Estimated by a model fitted to DFT

crystal, functional, remark, result
rhombohedral Al4C3(0001) with a rhombohedral BaNiF6(11-20) overlayer, surrogate r2SCAN+rVV10, -, work per unit area to separate the interface into two free surfaces 1.83 J m⁻²
cubic HoTl(110) with a hexagonal Ti2AlC(0001) overlayer, surrogate r2SCAN+rVV10, -, work per unit area to separate the interface into two free surfaces 3.03 J m⁻²
orthorhombic SrIn2O4(101) with a tetragonal WB(001) overlayer, surrogate r2SCAN+rVV10, this method failed a lab check: work of separation, work per unit area to separate the interface into two free surfaces 1.66 J m⁻²
tetragonal CdSnAs2(100) with a cubic TiRu(100) overlayer, surrogate r2SCAN+rVV10, this method failed a lab check: work of separation, work per unit area to separate the interface into two free surfaces 2.79 J m⁻²
cubic RuSi(110) with an orthorhombic YGe(010) overlayer, surrogate r2SCAN+rVV10, this method failed a lab check: work of separation, work per unit area to separate the interface into two free surfaces 2.7 J m⁻²
TiSi2(010) [Cmcm] with a cubic V3Sb(100) overlayer, surrogate r2SCAN+rVV10, -, work per unit area to separate the interface into two free surfaces 4.21 J m⁻²
cubic Ca3SnO(100) with a cubic CoSi(100) overlayer, surrogate r2SCAN+rVV10, this method failed a lab check: work of separation, work per unit area to separate the interface into two free surfaces 1.34 J m⁻²
rhombohedral NaRhO2(10-14) with an orthorhombic Sr3GeO(010) overlayer, surrogate r2SCAN+rVV10, -, work per unit area to separate the interface into two free surfaces 1.11 J m⁻²
cubic NdMg2(111) with an orthorhombic YGe3(001) overlayer, surrogate r2SCAN+rVV10, -, work per unit area to separate the interface into two free surfaces 2.12 J m⁻²
rhombohedral Ba3V2O8(0001) with a TiSi2(001) [Fddd] overlayer, surrogate r2SCAN+rVV10, this method failed a lab check: work of separation, work per unit area to separate the interface into two free surfaces 0.67 J m⁻²
Fm-3m YSb(100) on R-3m SrZrN2(10-14), surrogate r2SCAN+rVV10, this method failed a lab check: work of separation, work per unit area to separate the interface into two free surfaces 0.8 J m⁻²
cubic ZnGa2O4(100) with an orthorhombic PdSe2(001) overlayer, surrogate r2SCAN+rVV10, -, work per unit area to separate the interface into two free surfaces 0.58 J m⁻²
orthorhombic Hf3AlN(001) with a hexagonal CuS(0001) overlayer, surrogate r2SCAN+rVV10, -, work per unit area to separate the interface into two free surfaces 2.95 J m⁻²
cubic NdHg(110) with a tetragonal Sn(110) overlayer, surrogate r2SCAN+rVV10, -, work per unit area to separate the interface into two free surfaces 1.69 J m⁻²
rhombohedral RbLaS2(10-14) with a hexagonal BaAgSb(11-20) overlayer, surrogate r2SCAN+rVV10, -, work per unit area to separate the interface into two free surfaces 0.57 J m⁻²
Fe(110) coating on Ti-terminated Ti5Si3(10−11), surrogate r2SCAN+rVV10, "this method has passed no lab check, and failed one on pairs that react", reversible work per unit area to separate the interface into two free surfaces 4.25 J m⁻²
cubic Al(110) with a cubic ScB12(110) overlayer, surrogate r2SCAN+rVV10, -, work per unit area to separate the interface into two free surfaces 2.55 J m⁻²
cubic CeO2(111) with a monoclinic TiS3(10-1) overlayer, surrogate r2SCAN+rVV10, -, work per unit area to separate the interface into two free surfaces 0.62 J m⁻²
Pm-3m MgAg(111) on Fm-3m Pt(111), surrogate r2SCAN+rVV10, -, work per unit area to separate the interface into two free surfaces 3.34 J m⁻²